Neural-network predictions for materials that may not exist (not simulated directly):

crystal	space group	system	functional	migration barrier [eV]
CaFe4LaSi4	P4/mmm	Fe interstitial migration, path: the easiest	ML-r2SCAN on a learned potential's paths	0.91
ordered Ta0.5Nb2.5Si0.5Ge0.5B2	I4mm	Si vacancy migration, path: the easiest	ML-r2SCAN on a learned potential's paths	2.58
Ag2ScY	P3m1	Ag interstitial migration, path: the easiest	ML-r2SCAN on a learned potential's paths	0.30
BaN6	Fddd	Ba vacancy migration, ion charge: 2, path: the easiest	ML-r2SCAN on a learned potential's paths	1.60
BaGa4Si12	Im-3	Si interstitial migration, path: the easiest	ML-r2SCAN on a learned potential's paths	0.60
CaO4Ta2	P-6m2	Ta interstitial migration, ion charge: 3, path: the easiest	ML-HSE06 on a learned potential's paths	1.34
Ta6Rh5Pd	Immm	Rh migration by the interstitial mechanism, path: the easiest	ML-r2SCAN on a learned potential's paths	0.61
Hf3O12Y4	P-1	Y vacancy migration, ion charge: 3, path: the easiest	ML-r2SCAN on a learned potential's paths	2.83
BaCuSeTe2Y	Cmcm	Cu interstitial migration, ion charge: 1, path: the easiest	ML-r2SCAN+rVV10 on a learned potential's paths	0.52
O4Sr2Ti	P2_1/c	Sr vacancy migration, ion charge: 2, path: the easiest	ML-r2SCAN on a learned potential's paths	1.66
AgNdO6Ti2	Pmc2_1	O vacancy migration, ion charge: -2, path: the easiest	ML-HSE06 on a learned potential's paths	0.52
Ba2O6PbW	P2_1/c	O interstitial migration, path: the easiest	ML-HSE06 on a learned potential's paths	0.87